Surrogate-model predictions

Sc on Hf's site next to Sc on Si's site in HfSiO4 (I41/amd) was studied in ML-estimated HSE06, where its binding energy Eb (Fermi energy at the valence band edge, energy released on pairing) equals 0.63 eV.

Interstitial Cu next to interstitial N in monoclinic HfO2 (P21/c) was studied in ML-predicted HSE06, where its binding energy Eb (neutral pair from neutral constituents, energy released on pairing) equals 3.28 eV.

Within ML-HSE06, the complex formed by a Hf-for-Si substitution and a P-for-O substitution (Hf_Si–P_O) in sinoite (Si2N2O) (remark: shallow levels aren't counted) is found to have a (-/2-) double acceptor level above the valence band of 6.42 eV.

Cl on O's site next to Ta on Al's site in α-Al2O3 (R-3c) was studied in estimated HSE06, where its binding energy Eb (neutral pair from neutral constituents, energy released on pairing) equals 1.91 eV.

Within estimated HSE06, the complex formed by an Al-for-Zn substitution and a Ta-for-Zn substitution (Al_Zn–Ta_Zn) in zinc-blende ZnSe is found to have a binding energy Eb (neutral pair from neutral constituents, energy released on pairing) of 0.55 eV.

The complex formed by a Hf-for-Ga substitution and O in an interstitial position (Hf_Ga–O_i) in hexagonal GaN was studied in surrogate HSE06, where its binding energy Eb ((Hf_Ga-O_i) (q = +1) formed from Hf_Ga (q = +1) + O_i (q = 0), energy released on pairing) equals 0.6 eV.

The complex formed by a Cd-for-Al substitution and a La vacancy (Cd_Al–V_La) in rhombohedral LaAlO3 (R-3c, No. 167) was studied in ML-estimated HSE06, where its binding energy Eb (Fermi energy at mid-gap, energy released on pairing) equals -0.41 eV.

The complex formed by a substitutional Si impurity and Cl in an interstitial position (Si_C–Cl_i) in cubic diamond (C) was studied in estimated HSE06 (remark: shallow levels aren't counted), where its (0/-) acceptor level above the valence band equals 4.19 eV.

The complex formed by a substitutional In impurity and Mn in an interstitial position (In_Si–Mn_i) in Si-I was studied in ML-predicted HSE06, where its binding energy Eb ((In_Si-Mn_i) (q = +1) formed from In_Si (q = -1) + Mn_i (q = +2), energy released on pairing) equals 1.15 eV.

Within ML-estimated HSE06, F on O's site next to Lu on Hf's site in HfZrO4 (Pc) (an ordered alloy) (remark: shallow levels aren't counted) is found to have a (+/0) donor level above the valence band of 0.43 eV.

Within ML-estimated HSE06, the complex formed by a Mg-for-C substitution and a P-for-C substitution (Mg_C–P_C) in 4H-SiC (P63mc, No. 186) is found to have a binding energy Eb (Fermi energy at the valence band edge, energy released on pairing) of -0.53 eV.

Within surrogate HSE06, the complex formed by a La-for-Al substitution and a Ti-for-Al substitution (La_Al–Ti_Al) in 2H-AlN (remark: shallow levels aren't counted) is found to have a (0/-) acceptor level above the valence band of 4.87 eV.

Si on Ga's site next to Sn on Zn's site in InGaZnO4 (P2/m) (an ordered alloy) was studied in ML-estimated HSE06, where its binding energy Eb ((Si_Ga-Sn_Zn) (q = +2) formed from Si_Ga (q = +1) + Sn_Zn (q = +1), energy released on pairing) equals -0.31 eV.

Within ML-predicted HSE06, Cu on Ge's site next to Sr on Ge's site in rutile GeO2 (P42/mnm) (remark: shallow levels aren't counted) is found to have a (0/-) acceptor level above the valence band of 0.93 eV.

C on N's site next to Ge on B's site in h-BN (P63/mmc) was studied in ML-HSE06 (remark: shallow levels aren't counted), where its (0/2-) transition level above the valence band equals 4.79 eV.

Migration of the B interstitial in bixbyite In2O3 (Ia-3, No. 206) (1- charge state) was studied in ML-predicted r2SCAN, where its migration barrier equals 1.83 eV.

Within estimated HSE06, Y on Cu's site next to interstitial vanadium (V, which isn't a vacancy) in Cu2O (Pn-3m) is found to have a binding energy Eb (Fermi energy at the valence band edge, energy released on pairing) of -1.58 eV.

The complex formed by a Cl-for-As substitution and a Zn-for-Ga substitution (Cl_As–Zn_Ga) in zinc-blende GaAs (F-43m, No. 216) was studied in estimated HSE06, where its binding energy Eb ((Cl_As-Zn_Ga) (q = -1) formed from Cl_As (q = 0) + Zn_Ga (q = -1), energy released on pairing) equals 0.47 eV.

Diffusion of the Cl_P-V_P complex in zinc-blende InP (F-43m, No. 216) (1+ charge state) was studied in ML-r2SCAN, where its migration barrier equals 2.17 eV.

Within ML-r2SCAN, migration of the Ta interstitial in bulk 2H-MoS2 (P63/mmc, No. 194) (1+ charge state) is found to have a migration barrier of 1.49 eV.

Within ML-estimated HSE06, C on La's site next to interstitial Co in hexagonal La2O3 (P-3m1) is found to have a binding energy Eb ((C_La-Co_i) (q = +5) formed from C_La (q = +2) + Co_i (q = +3), energy released on pairing) of 0.34 eV.

Diffusion of N-site Ag via N vacancies in TiN (titanium nitride) (#225) (rock-salt) was studied in estimated r2SCAN, where its migration barrier equals 3.63 eV.

Within ML-r2SCAN, migration of the C interstitial in tetragonal ZrO2 (P42/nmc, No. 137) (2- charge state) is found to have a migration barrier of 1.52 eV.

Within ML-HSE06, the complex formed by a Ca-for-Si substitution and a Si vacancy (Ca_Si–V_Si) in beta-Si3N4 (P63/m, No. 176) is found to have a binding energy Eb ((Ca_Si-V_Si) (q = -2) formed from Ca_Si (q = -1) + V_Si (q = -1), energy released on pairing) of 1.94 eV.